Approximate values from a learned model for known or invented materials

When Ca4Au3Sn (R-3m) is calculated with ML-DFT (r2SCAN), the elastic constant (C44) is 24.9 GPa.

When Co2Ti2SnO7 (Cmcm) is calculated with ML-DFT (r2SCAN), the elastic constant (C44) is 47.4 GPa.

We ran ML-r2SCAN+U on La9Pr3Ti6Mn3Ga2O12 (P3m1) and found that its elastic constant (C44) is 52.7 GPa.

When VSb9Zr2 (P4/mmm) is calculated with ML-DFT (r2SCAN), the elastic constant (C44) is 38.1 GPa.

When Co2AlAu (P4/mmm) is calculated with ML-DFT (r2SCAN), the elastic constant (C44) is 111.7 GPa.

When Y4N2SF2 (R-3m) is calculated with ML-DFT (r2SCAN), the elastic constant (C44) is 64.4 GPa.

We ran ML-DFT (r2SCAN) on SrInIr2 (R-3m) and found that its elastic constant (C44) is 27.8 GPa.

We ran ML-DFT (r2SCAN) on YMo2O4 (C2/c) and found that its elastic constant (C44) is 67.1 GPa.

When Ta4Ni3Ir (Pmmm) is calculated with ML-DFT (r2SCAN), the elastic constant (C44) is 119.4 GPa.

We ran ML-DFT (r2SCAN) on LaCo2Pd9 (P6/mmm) and found that its elastic constant (C44) is 47.1 GPa.

We ran ML-DFT (r2SCAN) on Ba2SrV2O8 (I-42m) and found that its elastic constant (C44) is 24.9 GPa.

We ran ML-r2SCAN+rVV10 on Tl2SiS3 (P-1) and found that its elastic constant (C44) is 8.5 GPa.